Machine-learning estimates, not calculations

| Formula | Method | Remark | Work of separation [J/m²] |
|---|---|---|---|
| RuAl(100) [Pm-3m]/Ba2ZrS4(001) [I4/mmm] | ML-predicted r2SCAN+rVV10 | this method failed a lab check: work of separation | 1.9 |
| Sr(0001) [P63/mmc]/TaB(001) [Cmcm] | ML-predicted r2SCAN+rVV10 | - | 2 |